Output of a DFT surrogate for real and hypothetical materials

[ML-r2SCAN+rVV10] ZrGeTe6 (C2/m, monoclinic), paired Ge-on-Zr and Zr-on-Ge antisites, charge: 0: ΔE for site exchange of a nearby atom pair = 0.99 eV
[ML-r2SCAN] Au10Al2Bi (Cmcm, orthorhombic): plasma frequency = 4.44 eV